# Estimates from a network trained on simulations for known or invented materials

Formula  Space group  Functional  Remark  Maximum zone-center phonon frequency (no LO-TO splitting) [cm⁻¹]
Ir₆Sc₅Y  Cmmm, #65  ML-r2SCAN meta-GGA  without LO-TO splitting  297
CsMgBr3  P63/mmc  ML-r2SCAN+rVV10  without LO-TO splitting  313
In₂CoCa  Cmcm, #63  ML-r2SCAN meta-GGA  without LO-TO splitting  210
La₄Li₂₄As₃P₉  P1̄, #2  ML-r2SCAN meta-GGA  without LO-TO splitting  462
Ba3MnPu2O9  P-3m1  ML-r2SCAN+U  without LO-TO splitting  681
BaCaS₂O₈  P2₁/m, #11  ML-r2SCAN meta-GGA  without LO-TO splitting  1214
La₂Ca₄O₉  P3̄c1, #165  ML-r2SCAN meta-GGA  without LO-TO splitting  697
C₇H₆N₂S  P2₁/m, #11  ML-r2SCAN+rVV10  without LO-TO splitting  3331